formula	space group	case	functional	remark	result
rock salt-type LiF(110) with a Ga(010) overlayer	-	-	ML-r2SCAN+rVV10 with HSE06 band edges	-	electron barrier 5.98 eV
BaS3Sn	#62	point defect O_S, in the growth limit that most favours this defect	ML-r2SCAN+rVV10 with HSE06 band edges	further charges may be stable	formation energy with Fermi level in mid gap 0.86 eV
tetragonal Bi2O2Se(103)/orthorhombic La4O4Se3(110) interface	-	-	ML-r2SCAN+rVV10 with HSE06 band edges	-	valence offset (film less substrate) -0.15 eV
bilayer Au2Se3O10	-	-	ML-r2SCAN+rVV10	this method failed a lab check	work of separation 0.396 J/m²
PuCrAgP2O11	P-1	-	ML-r2SCAN meta-GGA	-	mean electron mass 5.8 m_e
CsH6InRu	#149	(10-12) slab, from the bulk band edges	ML-HSE06 hybrid DFT	-	ionization energy 5.27 eV
As7BeInSr3Te	#107	neutral point defect V_As, arsenic chemical potential at its upper limit	ML-r2SCAN+rVV10	-	defect formation energy 0.37 eV
HfPd5Sb	#123	-	ML-r2SCAN meta-GGA	-	shear modulus 52 GPa
Yb/β-Ga2O3(100) interface	-	-	ML-r2SCAN meta-GGA	-	interface energy -6.49 J/m²
MnSn	#194	-	ML-r2SCAN meta-GGA	without LO-TO splitting	top optical phonon 228 cm-1
Ba5Ir6O18	#204	-	ML-r2SCAN meta-GGA	-	phonon-limited resistivity at 300 K 156 μΩ cm
C24H38N8O8	P-1	O migration by the vacancy mechanism, charge: -2, path: the easiest	ML-HSE06 on a learned potential's paths	-	migration barrier 1.15 eV